Machine-learning estimates for known or invented materials (not calculations)

Within ML-r²SCAN, Ag2InS3 in Cc, No. 9 is found to have a lowest plasma frequency ω_p of 1.78 eV.